Estimated by a model fitted to DFT

surrogate r2SCAN+rVV10 gives face-centered cubic Rh(111) grown on cubic GaN(110) (remark: this method failed a lab check: work of separation) a work of separation per unit area of 2.5 J m⁻².
surrogate r2SCAN+rVV10 predicts that hexagonal Cd(0001) grown on face-centered cubic Al(110) has a work of separation per unit area of 1.16 J m⁻².
surrogate r2SCAN+rVV10 gives cubic YPt₃(110) grown on monoclinic Cu₂GeSe₃(010) (remark: this method failed a lab check: work of separation) a work of separation per unit area of 2.47 J m⁻².
surrogate r2SCAN+rVV10 predicts that the TiN(001)/NiSi₂(111) interface (remark: this method has passed no lab check, and failed one on pairs that react) has an interface separation energy of 1.7 J m⁻².
surrogate r2SCAN+rVV10 predicts that tetragonal LaCuOS(001) grown on tetragonal InGaAs₂(001) [zincblende (100)] has a work of separation per unit area of 1.46 J m⁻².
surrogate r2SCAN+rVV10 predicts that the Au(001)/KTaO₃(110) interface (remark: this method failed a lab check: a work of adhesion's change between two substrates) has an interface separation energy of 0.64 J m⁻².
surrogate r2SCAN+rVV10 predicts that hexagonal LiO(0001) grown on hexagonal Sc₂O₂S(0001) has a work of separation per unit area of 0.79 J m⁻².
surrogate r2SCAN+rVV10 gives the Zr(0001)/TiAl-terminated Ti₃AlC(111) interface (remark: this method has passed no lab check, and failed one on pairs that react) an interface separation energy of 3.82 J m⁻².
surrogate r2SCAN+rVV10 gives cubic PbS(100) grown on triclinic Nb₂Se₉(010) a work of separation per unit area of 0.46 J m⁻².
surrogate r2SCAN+rVV10 gives Pnma IrSi(101) on R-3m Ti5Al2C3(0001) a work of separation per unit area of 4.83 J m⁻².
surrogate r2SCAN+rVV10 predicts that zircon TbVO₄(110) grown on rhombohedral Ba₃Nb₂O₈(0001) has a work of separation per unit area of 0.76 J m⁻².
surrogate r2SCAN+rVV10 gives high-temperature BaGeO₃(001) grown on monoclinic ZrO₂(110) a work of separation per unit area of 1.27 J m⁻².
surrogate r2SCAN+rVV10 gives MgCu2-type ScNi₂(110) grown on rhombohedral PtTe(0001) a work of separation per unit area of 2.38 J m⁻².
surrogate r2SCAN+rVV10 gives P4/mmm TiAl(110) on P21/c La2Si2O7(001) (remark: this method failed a lab check: work of separation) a work of separation per unit area of 1.32 J m⁻².
surrogate r2SCAN+rVV10 gives orthorhombic Cu₃Sn(100) grown on rhombohedral Al₂O₃(0001) (remark: this method failed a lab check: work of separation) a work of separation per unit area of 0.92 J m⁻².
surrogate r2SCAN+rVV10 predicts that P6322 BaAl2O4(0001) on Fm-3m SrO(100) has a work of separation per unit area of 1.53 J m⁻².
surrogate r2SCAN+rVV10 gives cubic HoTl(100) grown on tetragonal SnO(001) (remark: this method failed a lab check: work of separation) a work of separation per unit area of 1.64 J m⁻².
surrogate r2SCAN+rVV10 gives hexagonal Zn(0001) grown on orthorhombic Ca₂SiO₄(100) (remark: this method failed a lab check: work of separation) a work of separation per unit area of 0.8 J m⁻².
surrogate r2SCAN+rVV10 gives orthorhombic NaAlF₄(010) grown on triclinic HfZrO₄(001) [baddeleyite (001)] a work of separation per unit area of 0.61 J m⁻².
surrogate r2SCAN+rVV10 predicts that hexagonal NbSe₂(0001) grown on body-centered cubic Na(110) has a work of separation per unit area of 1.48 J m⁻².
surrogate r2SCAN+rVV10 predicts that t-ZrO₂(100) grown on tetragonal BiOF(001) has a work of separation per unit area of 0.78 J m⁻².
surrogate r2SCAN+rVV10 predicts that bct In(110) grown on face-centered cubic Au(111) has a work of separation per unit area of 1.81 J m⁻².
surrogate r2SCAN+rVV10 gives tetragonal Sr₃Ti₂O₇(001) grown on tetragonal Cu₂HgSiTe₄(001) a work of separation per unit area of 0.66 J m⁻².
surrogate r2SCAN+rVV10 gives hexagonal Ti(0001) grown on orthorhombic ZrPtGe(100) a work of separation per unit area of 4.2 J m⁻².
surrogate r2SCAN+rVV10 gives I41/a SrWO4(001) on I41/a CaMoO4(001) a work of separation per unit area of 1.4 J m⁻².
surrogate r2SCAN+rVV10 gives A15 Nb₃Te(111) grown on tetragonal W₂B(101) a work of separation per unit area of 4.95 J m⁻².
surrogate r2SCAN+rVV10 predicts that tetragonal NbRu(110) grown on MgCu2-type HfMo₂(100) has a work of separation per unit area of 5.08 J m⁻².
surrogate r2SCAN+rVV10 gives Pm-3m TbHg(100) on P-3m1 SrMg2N2(10-11) (remark: this method failed a lab check: work of separation) a work of separation per unit area of 1.74 J m⁻².
surrogate r2SCAN+rVV10 predicts that tetragonal HfSiS(001) grown on cubic BaMoO₃(100) has a work of separation per unit area of 1.03 J m⁻².
surrogate r2SCAN+rVV10 gives tetragonal Mo₂N(101) grown on tetragonal Ni₃P(110) a work of separation per unit area of 4.05 J m⁻².
surrogate r2SCAN+rVV10 predicts that cuprite Cu₂O(110) grown on tetragonal PtS(100) has a work of separation per unit area of 1.81 J m⁻².
surrogate r2SCAN+rVV10 predicts that B1 LuN(100) grown on TiO₂(112) (I4₁/amd) has a work of separation per unit area of 0.91 J m⁻².